Calculated results with some random noise added

## monoclinic hafnium oxide (space group #14), Lu on the Hf site neighboring S on the O site
approximate HSE06 results
remark: the host may rearrange around Lu_Hf–S_O(+5); Lu_Hf–S_O(+5) may not be converged; the host may rearrange around S_O(+6); S_O(+6) may not be converged; a level of Lu_Hf–S_O may be missing
complex binding energy (Lu_{Hf}^{-1} + S_{O}^{+6} → (Lu_{Hf}–S_{O})^{+5}, positive means attraction): 2.2 eV

## monoclinic zirconia, C on the O site neighboring Mg on the Zr site
approximate HSE06 results
complex binding energy (neutral pair from neutral constituents, positive means attraction): 5.35 eV